Neural-network predictions for possibly hypothetical materials (not calculations):

C₄H₄BaO₆ (P2₁/c)
functional: ML-DFT (r2SCAN)
stabilisation energy of the hole polaron: 315 meV

NaYTeSe (R3̄m)
functional: ML-r2SCAN+rVV10 and r2SCAN
stabilisation energy of the hole polaron: 45 meV